Estimates for ideal, clean interfaces

surrogate r²SCAN+rVV10 run on film of AuSn4 (001) on InF3 (01-12) (remark: this method failed a lab check: work of separation) finished: ideal work of separation = 0.65 J/m²
surrogate r²SCAN+rVV10 run on Fm-3m Au(111) on Cmcm ScGe2(010) finished: ideal work of separation = 2.48 J/m²
surrogate r²SCAN+rVV10 run on Al (111) deposited on WB (112) (α-MoB structure) (remark: this method has passed no lab check, and failed one on pairs that react) finished: ideal work of separation = 2.93 J/m²
surrogate r²SCAN+rVV10 run on film of TiSi2 (010) (Fddd) on IrGe (101) finished: ideal work of separation = 3.25 J/m²
surrogate r²SCAN+rVV10 run on film of SrGd2O4 (100) on BAs (111)A finished: ideal work of separation = 0.73 J/m²
surrogate r²SCAN+rVV10 run on film of InTe (110) on Rb2S (110) (remark: this method failed a lab check: work of separation) finished: ideal work of separation = 0.62 J/m²
surrogate r²SCAN+rVV10 run on film of HfMo2 (110) on YPt2 (110) finished: ideal work of separation = 4.7 J/m²
surrogate r²SCAN+rVV10 run on film of TbZn (100) on Zr3O (10-11) finished: ideal work of separation = 3.05 J/m²
surrogate r²SCAN+rVV10 run on film of Cr2AlC (0001) on NbTe4 (100) finished: ideal work of separation = 2.09 J/m²
surrogate r²SCAN+rVV10 run on film of Ag2GeS3 (100) on hexagonal CdSe (10-10) finished: ideal work of separation = 0.35 J/m²
surrogate r²SCAN+rVV10 run on film of PdHg (110) on Sr2SnS4 (100) (remark: this method failed a lab check: work of separation) finished: ideal work of separation = 0.56 J/m²
surrogate r²SCAN+rVV10 run on Sb(0001) on TiAl-ended Ti3AlC(001) (antiperovskite structure) (remark: this method has passed no lab check, and failed one on pairs that react) finished: ideal work of separation = 1.27 J/m²
surrogate r²SCAN+rVV10 run on film of Ti3InN (100) on LaAsTe (101) (remark: this method failed a lab check: work of separation) finished: ideal work of separation = 1.94 J/m²
surrogate r²SCAN+rVV10 run on Pcca BiGaO3(001) on P31c Si3N4(10-10) finished: ideal work of separation = 2.45 J/m²
surrogate r²SCAN+rVV10 run on film of TiSe (10-10) on Rb2Se3 (010) (remark: this method failed a lab check: work of separation) finished: ideal work of separation = 0.56 J/m²
surrogate r²SCAN+rVV10 run on film of VTc (110) on TiC (100) finished: ideal work of separation = 4.05 J/m²
surrogate r²SCAN+rVV10 run on film of CuAu3 (110) on hexagonal YSi2 (11-20) finished: ideal work of separation = 2.16 J/m²
surrogate r²SCAN+rVV10 run on film of Ti2C (110) on CsAu (110) (remark: this method failed a lab check: work of separation) finished: ideal work of separation = 1.53 J/m²
surrogate r²SCAN+rVV10 run on film of Mo3Al2C (100) on NaBr (100) (remark: this method failed a lab check: work of separation) finished: ideal work of separation = 0.6 J/m²
surrogate r²SCAN+rVV10 run on R-3m NaRhO2(10-14) on Fmmm Cs2P3(001) finished: ideal work of separation = 0.28 J/m²
surrogate r²SCAN+rVV10 run on Fm-3m ScS(100) on R32 Ni3S2(10-11) finished: ideal work of separation = 1.49 J/m²
surrogate r²SCAN+rVV10 run on film of MoP2 (010) on Ti6Ge5 (110) finished: ideal work of separation = 2.86 J/m²
surrogate r²SCAN+rVV10 run on Fm-3m Ir(111) on R-3 CaSnO3(0001) (remark: this method failed a lab check: work of separation) finished: ideal work of separation = 0.74 J/m²
surrogate r²SCAN+rVV10 run on film of P2O5 (100) on B (11-20) finished: ideal work of separation = 1.17 J/m²
surrogate r²SCAN+rVV10 run on film of BaSrTi2O6 (100) [perovskite (110)] on GeF2 (011) finished: ideal work of separation = 0.87 J/m²
surrogate r²SCAN+rVV10 run on R-3m KNdTe2(0001) on P63mc PbI2(0001) [4H polytype] finished: ideal work of separation = 0.24 J/m²
surrogate r²SCAN+rVV10 run on film of HfB2 (0001) on Na2Se (111) (remark: this method failed a lab check: work of separation) finished: ideal work of separation = 1.12 J/m²
surrogate r²SCAN+rVV10 run on film of SrCl2 (111) on CeO2 (111) finished: ideal work of separation = 0.38 J/m²
surrogate r²SCAN+rVV10 run on film of HoMg (100) on Na2O (110) (remark: this method failed a lab check: work of separation) finished: ideal work of separation = 1.74 J/m²
surrogate r²SCAN+rVV10 run on Zn (0001) deposited on LaGaO3 (120) (orthorhombic perovskite structure) (remark: this method failed a lab check: a work of adhesion's change between two substrates) finished: ideal work of separation = 0.75 J/m²
surrogate r²SCAN+rVV10 run on film of NbRuSb (110) on SnSe (100) (Pnma) finished: ideal work of separation = 1.27 J/m²
surrogate r²SCAN+rVV10 run on film of WB (001) on Mg (0001) finished: ideal work of separation = 2.52 J/m²